Crystal, Space group, Case, Method, Remark, (0/1−) defect level above the top of the valence band [eV]
Sr₃As₄, Fdd2, Ge-for-As substitution, ML-r2SCAN+rVV10 with HSE06 band edges, further charges may be stable, 0.61
HfO₂, P2₁/c, La-for-Hf substitution, ML-r2SCAN with HSE06 band edges, further charges may be stable, 0.75
Hf₂ON₂, I4/mmm, C-for-N substitution, ML-r2SCAN with HSE06 band edges, further charges may be stable, 1.09
Zn₂SnSiN₄, Pmn2₁, Ni-for-Sn substitution, ML-HSE06, further charges may be stable, 0.60
Th2Se5, Pbcn, P on Se's site, ML-DD-RSH-CAM, further charges may be stable, 0.00
Sr₃SeO₆, Cmme, N-for-Se substitution, ML-r2SCAN with HSE06 band edges, further charges may be stable, 1.84
Ag2CdSnOTe3, Cm, Ag vacancy, ML-HSE06, further charges may be stable, 0.06
AcAl₂TlF₁₀, R3, Zr-for-Ac substitution, ML-r2SCAN with HSE06 band edges, further charges may be stable, 6.57
Se, R3̄, N on a lattice site, ML-r2SCAN+rVV10 with HSE06 band edges, further charges may be stable, 0.65
HgAlAsTe, R3m, Hg on the Al site, ML-r2SCAN+rVV10 with HSE06 band edges, further charges may be stable, 0.03
Tl₂InTaS₅, I4/mmm, missing S atom, ML-DD-RSH-CAM, further charges may be stable, 1.38
BPO4, I-4, Ge on B's site, ML-HSE06, further charges may be stable, 5.66
BaSe₂, C2/c, N-for-Se substitution, ML-DD-RSH-CAM, further charges may be stable, 1.71
Na₃Nb₂AlMoS₈, P1̄, Na on the Nb site, ML-HSE06, further charges may be stable, 0.34
Be2Si2AsP3, C2, B on Si's site, ML-DD-RSH-CAM, further charges may be stable, 0.04
IrSbSe, P2₁3, F-for-Se substitution, ML-r2SCAN with HSE06 band edges, further charges may be stable, 1.58
CuIn₃P₂Se₂, P4̄m2, Cu on the In site, ML-HSE06, further charges may be stable, 0.04
KSb, P2₁/c, Mg-for-Sb substitution, ML-r2SCAN+rVV10 with HSE06 band edges, further charges may be stable, 0.83
InAl₇N₈, Cm, Zn-for-Al substitution, ML-r2SCAN with HSE06 band edges, further charges may be stable, 1.06
KCuS, Pnma, N-for-S substitution, ML-r2SCAN+rVV10 with HSE06 band edges, further charges may be stable, 1.98
Mg2C, Fm-3m, Li on Mg's site, ML-r2SCAN with HSE06 band edges, further charges may be stable, 0.05
CdGa₂Se₄, I4̄, missing Se atom, ML-r2SCAN+rVV10 with HSE06 band edges, further charges may be stable, 1.99
InAlN2, Pna21, Li on In's site, ML-HSE06, further charges may be stable, 0.86
WS₂, R3m, Ta-for-W substitution, ML-DD-RSH-CAM, further charges may be stable, 0.08
BiCuO2, P21/m, V on Bi's site, ML-r2SCAN+rVV10 with HSE06 band edges, further charges may be stable, 1.74
Sr-celsian (SrAl₂Si₂O₈), C2/c, Li-for-Sr substitution, ML-r2SCAN with HSE06 band edges, further charges may be stable, 1.85
SrCaU₂O₈, P2/m, missing Ca atom, ML-r2SCAN with HSE06 band edges, further charges may be stable, 0.91
Zn2SnSiAs4, I-4, Li on Zn's site, ML-r2SCAN with HSE06 band edges, further charges may be stable, 0.02
W2MoSe6, P-6m2, N on Se's site, ML-HSE06, further charges may be stable, 0.36
KLiMnSe₂, I4̄m2, missing Mn atom, ML-HSE06, further charges may be stable, 0.95
C₄H₅AgN₂, P2₁/c, missing H atom, ML-DD-RSH-CAM, further charges may be stable, 4.29
La2Zr2O7, C2/m, Nb on Zr's site, ML-r2SCAN with HSE06 band edges, further charges may be stable, 5.16